Surrogate-model predictions

| Formula | Method | Work of separation [J/m²] |
|---|---|---|
| hexagonal PbI2(0001) covered by orthorhombic SrBi2Ta2O9(100) | estimated r2SCAN+rVV10 | 0.26 |